Values estimated by a neural network for known or invented materials

We ran ML-r²SCAN on the (102) surface of TlCuInAlS4 (I-4) and found that its specific surface energy is 0.4 J m⁻². We ran ML-r²SCAN on the (111) facet of Pd$_{15}$Si$_4$ (I$\bar{4}$3d) and found that its hydrogen adsorption energy calculated with the r²SCAN functional is -0.5 eV. When Y$_2$Ti$_3$As$_7$Pd$_{12}$ (P4/nmm) is calculated with ML-r²SCAN, the formation energy per atom is -0.8 eV per atom. We ran ML-r²SCAN on crystalline IrRu/a-Al$_2$O$_3$, with 7 interfacial O atoms per nm² (remark: a learned potential made the glass) and found that its unrelaxed W$_{ad}$ is 1.3 J m⁻². When ferric metaphosphate (P$\bar{1}$) is calculated with ML-HSE06, the high-frequency relative permittivity is 2.7. We ran ML-HSE06 on a learned potential's paths on Sr vacancy migration in SrPrO(BO$_3$) (Pnma) (ion charge: 2, path: the easiest) and found that its migration energy ΔE$_m$ is 1.7 eV. When ZrW$_2$/ZnSe(110) is calculated with ML-r²SCAN, the γ$_{int}$ is 0.5 J m⁻². We ran ML-r2SCAN with HSE06 band edges on WB$_2$/Si(100), with interfacial Sb (remark: this method failed a lab check) and found that its Schottky barrier height for electrons is 0.4 eV. When aluminum strontium silicon yttrium oxide glass (Sr/(Al+Sr+Si+Y) = 0.29, Si/(Al+Sr+Si+Y) = 0.22, Y/(Al+Sr+Si+Y) = 0.09) is calculated with ML-HSE06 (remark: a learned potential made the glass), the estimated bandgap with tail states is 5.2 eV. We ran ML-HSE06+D3 on SrBiO2Br (Cmcm) and found that its formation energy per atom is -2.1 eV per atom. We ran ML-r2SCAN with HSE06's shift on Se-Sb glass (4 at.% Sb, balance Se) (remark: a learned potential made the glass; this method failed a lab check) and found that its estimated Tauc bandgap E$_g$ is 1.4 eV. We ran ML-r2SCAN with HSE06 band edges on Mo$_3$Ge/4H-SiC(000$\bar{1}$) (remark: this method failed a lab check) and found that its Schottky barrier height for electrons is 1.5 eV. When Zr$_3$Ni$_2$PdZn$_3$ (P$\bar{6}$2m) is calculated with ML-r²SCAN, the bulk modulus B$_0$ is 142 GPa. When Na$_2$S·5H$_2$O (Cmcm) is calculated with ML-r2SCAN+rVV10 (remark: without LO-TO splitting), the highest phonon wavenumber at q = 0 (without LO–TO splitting) is 3701 cm-1. When Ti$_2$NbO$_5$ (C2) is calculated with ML-r2SCAN+U, the electron band mass is 2.1 m0. We ran ML-r²SCAN on HfTaZn$_{11}$ (P6$_3$mc) and found that its formation energy per atom is -0.1 eV per atom. We ran ML-HSE06 + spin-orbit coupling on the interface of AlSb with InAlAs (87.5% In) (substrate: GaAs$_{0.5}$Sb$_{0.5}$(110)) (remark: this method failed a lab check) and found that its conduction-band offset (In$_{0.875}$Al$_{0.125}$As minus AlSb) is -0.6 eV. When Cu(110)/1L-MoSe$_2$ is calculated with ML-r2SCAN+rVV10 with HSE06 band edges (remark: this method failed a lab check), the Schottky barrier height for electrons is 0.6 eV. We ran ML-r2SCAN+D4 on V$_2$Ba$_3$O$_{14}$ (P1) and found that its formation energy per atom is -2.0 eV per atom. We ran ML-r2SCAN+rVV10 on lanthanum silicon oxide glass (Si/(La+Si) = 0.49) (remark: a learned potential made the glass) and found that its ΔE$_f$ is -3.4 eV per atom. We ran ML-r²SCAN on the (001) facet of AgBSe$_2$ (I$\bar{4}$2d) (from the bulk band edges) and found that its valence band maximum below the vacuum level is 5.5 eV. We ran ML-r²SCAN on the Ni host with C solute at T = 500 K and found that its free energy change per solute atom on segregation from the bulk to grain boundaries is -0.8 eV. When CsNaH6PdO6 (P-3) is calculated with ML-r2SCAN+rVV10, the electron band mass is 2.5 m0. We ran ML-HSE06 on K on Sr's site in SrAl4O7 (Pnma) (remark: further charges may be stable) and found that its transition level ε(-/0) measured from the VBM is 0.7 eV.